{"formula": "YAlC4", "sg": "I-42m", "case": "(101) surface", "xc": "ML-r2SCAN meta-GGA", "vacuum work function [eV]": 3.17}
{"formula": "CsPdSb2", "sg": "Fd-3m", "xc": "ML-HSE06 hybrid DFT", "estimated bandgap [eV]": 0.00}
{"formula": "triclinic Mg₂TeI₂", "sg": "P1", "xc": "ML-r²SCAN+rVV10", "shear modulus of elasticity [GPa]": 7.2}
{"formula": "NaBa2ErTi4O12", "sg": "P2/c", "xc": "ML-HSE06 hybrid DFT", "remark": "4f levels left out", "estimated bandgap [eV]": 4.52}
{"formula": "aluminum containing dissolved iridium at 800 kelvin", "xc": "ML-r2SCAN meta-GGA", "ΔG_seg at grain boundaries [eV]": -0.62}
{"formula": "Cu4AgAu", "sg": "I422", "xc": "ML-r2SCAN meta-GGA", "shear modulus of elasticity [GPa]": 39.1}
{"formula": "hexagonal Ca₄Cu₃Zn₂P₅", "sg": "P6₃/mmc", "xc": "ML-r2SCAN meta-GGA", "electronic dielectric constant": 10.8}
{"formula": "Ba₀.₅₄Te₀.₄₆O₁.₄₆ glass", "xc": "ML-r2SCAN meta-GGA", "remark": "a learned potential made the glass", "static relative permittivity εr": 13.1}